compound; symmetry; system; functional; remark; result
Nb3Ti2C; C2, No. 5; neutral Ti vacancy, Ti-rich limit; ML-DFT (r2SCAN); -; formation energy 3.43 eV
Co6Si9N10O15; Cm, No. 8; -; ML-DFT (r2SCAN); without LO-TO splitting; highest zone-center phonon frequency 1306 cm⁻¹
PtSi3P2; P1; N on P's site; ML-hybrid DFT (HSE06); further charges may be stable; transition level above valence band (+1/0) 0.01 eV
Ti2Pd3/aluminum arsenide (110) metal-semiconductor junction; -; -; ML-r2SCAN with HSE06 band edges; this method failed a lab check; electron barrier 0.82 eV
amorphous In43Zn28W17Sn12 oxide; -; -; ML-DFT (r2SCAN); a learned potential made the glass; static dielectric constant 16.1
SnAg2In2MnS7; P21, No. 4; -; ML-DD-r2SCANH with spin-orbit coupling; -; estimated band gap 2.22 eV
Pb3Cs4F10; P1, No. 1; -; ML-DFT (r2SCAN); -; formation energy -2.71 eV per atom
MnTa7C8; Fm-3m, No. 225; -; ML-DFT (PBEsol); -; formation energy -0.54 eV per atom
trilithium vanadate; Imm2, No. 44; -; ML-HSE06 with spin-orbit coupling where it matters, averaged at 300 K, over all directions; -; mean hole mass in HSE06 3.9 mₑ
Sr2OBr2; Ibam, No. 72; (010) surface plane, from the bulk band edges; ML-hybrid DFT (HSE06); -; ionization potential 6.01 eV
Au2Pd2Nb; C2/m, No. 12; -; ML-DFT (r2SCAN); -; bulk modulus 195 GPa
monoclinic Ba2Bi2O5(100) with a hexagonal tungsten carbide (10-11) overlayer; -; -; ML-r2SCAN+rVV10; this method failed a lab check; work of separation 2.02 J/m²
Al4Ga3Li2; P3m1, No. 156; -; ML-DFT (r2SCAN); -; estimated band gap 0.00 eV
AgDySe2; R-3m; Ag and Dy on each other's sites, charge: 0; ML-DFT (r2SCAN); -; energy to exchange two nearby atoms 1.28 eV
Cu3Au(111)/1L antimony telluride; -; -; ML-r2SCAN+rVV10 with HSE06 band edges; this method failed a lab check; electron barrier -0.26 eV
a-Co62Nb3B35 (at.%); -; -; ML-DFT (r2SCAN); a learned potential made the glass; density 7.96 g/cm³
Ag8TeSe2; Cm, No. 8; neutral Te vacancy, Te-rich limit; ML-r2SCAN+rVV10; -; formation energy 1.54 eV
nickel(100)/1L hafnium disulfide; -; -; ML-r2SCAN+rVV10; -; unrelaxed work of separation 1.76 J/m²
non-crystalline Si18As44Te18S20 (at.%); -; -; ML-hybrid DFT (HSE06); a learned potential made the glass; estimated gap without tail states 1.93 eV
Ni4Bi3Ru9Pt8; P-62m; -; ML-DFT (r2SCAN); -; estimated band gap 0.00 eV
InCsSiO4; P31c, No. 159; -; ML-DFT (r2SCAN); -; mean electron effective mass 0.49 electron masses
non-crystalline BaO–SiO2 (81 mol% BaO, 19 mol% SiO2); -; -; ML-r2SCAN+rVV10; a learned potential made the glass; formation energy -3.04 eV/atom
hexagonal barium nickelate (10-10) on a cubic calcium fluoride (111) substrate; -; -; ML-r2SCAN+rVV10 with HSE06 band edges; -; valence offset (film less substrate) 3.63 eV
AuIn2/cadmium telluride (001) metal-semiconductor junction; -; -; ML-r2SCAN with HSE06 band edges; this method failed a lab check; electron barrier 0.30 eV